## MgSiTeO5 (P-1), (10-1) surface
ML-r²SCAN+rVV10 results
surface formation energy: 0.77 J m⁻²

## (211) cubic BiPdAu$_{2}$ surface (I-43m, no. 217)
ML-DFT-r2SCAN results
surface formation energy: 0.70 J m⁻²

## NiCrSe4 (I-43m), (211) surface
ML-RPBE results
surface formation energy: 0.17 J m⁻²

## La2Zn3Al5 (P-4m2), (101) surface
ML-DFT-r2SCAN results
surface formation energy: 1.21 J m⁻²

## (01-13) trigonal Na$_{7}$La$_{3}$Bi$_{8}$S$_{20}$ surface (P3m1, no. 156)
ML-DFT-r2SCAN results
surface formation energy: 0.46 J m⁻²

## (110) cubic TaNbVRu surface (F-43m, no. 216)
ML-DFT-r2SCAN results
surface formation energy: 2.69 J m⁻²

## (001) tetragonal ScCuCd$_{2}$ surface (I4/mmm, no. 139)
ML-DFT-r2SCAN results
surface formation energy: 1.13 J m⁻²

## (100) monoclinic Cs$_{6}$Li$_{5}$NaBr$_{18}$ surface (P2$_{1}$, no. 4)
ML-r²SCAN+rVV10 results
surface formation energy: 0.23 J m⁻²

## (001) monoclinic YScSiB$_{16}$O$_{7}$ surface (C2/c, no. 15)
ML-DFT-r2SCAN results
surface formation energy: 1.64 J m⁻²

## SrSn2Te3 (Pmc21), (110) surface
ML-r²SCAN+rVV10 results
surface formation energy: 0.37 J m⁻²

## (310) cubic ordered InSb$_{0.75}$As$_{0.25}$ surface (P-43m, no. 215)
ML-r²SCAN+rVV10 results
surface formation energy: 0.67 J m⁻²

## (310) cubic LuCu$_{3}$O$_{3}$ surface (Im-3, no. 204)
ML-DFT-r2SCAN results
surface formation energy: 0.93 J m⁻²